# Learned estimates of DFT results for materials that may not exist (not calculations)

Cl13InS2Tc2 [P21/m] by ML-r2SCAN+rVV10 shifted to the HSE06 gap => birefringence Δn at 589 nm 0.201
Cu3O6Ra2Y [P4/mmm] by ML-r2SCAN shifted to the HSE06 gap => birefringence Δn at 589 nm 0.43
Br12GeMg5 [C2/m] by ML-r2SCAN+rVV10 shifted to the HSE06 gap => birefringence Δn at 589 nm 0.064
MnSnCl4 [C2/m] by ML-r2SCAN+rVV10 shifted to the HSE06 gap => birefringence Δn at 589 nm 0.116
AuBiLaNO9Pb [Pmmn] by ML-r2SCAN shifted to the HSE06 gap => birefringence Δn at 589 nm 0.189
F28MnPd2V5 [C2/c] by ML-r2SCAN+U+rVV10 shifted to the HSE06 gap => birefringence Δn at 589 nm 0.218
F6MnTl [P1] by ML-r2SCAN+U shifted to the HSE06 gap => birefringence Δn at 589 nm 0.118
C7H4N4O3Zn [I4/mmm] by ML-r2SCAN+rVV10 shifted to the HSE06 gap => birefringence Δn at 589 nm 0.31
LiCl·H2O [Cmcm] by ML-r2SCAN shifted to the HSE06 gap => birefringence Δn at 589 nm 0.062
GaO4Zr [P21/c] by ML-r2SCAN shifted to the HSE06 gap => birefringence Δn at 589 nm 0.174
Li2PuRb2S4 [C2/m] by ML-r2SCAN+rVV10 shifted to the HSE06 gap => birefringence Δn at 589 nm 0.37
K3AgPb2Br8 [P2221] by ML-r2SCAN+U+rVV10 shifted to the HSE06 gap => birefringence Δn at 589 nm 0.030
AgMo2O8Rh [P-3m1] by ML-r2SCAN shifted to the HSE06 gap => birefringence Δn at 589 nm 0.066
CaO3Zn2 [Immm] by ML-r2SCAN shifted to the HSE06 gap => birefringence Δn at 589 nm 0.030
Bi2O10SeTe2 [C2/c] by ML-r2SCAN shifted to the HSE06 gap => birefringence Δn at 589 nm 0.108
Hf2Lu2O7 [C2/m] by ML-r2SCAN shifted to the HSE06 gap => birefringence Δn at 589 nm 0.038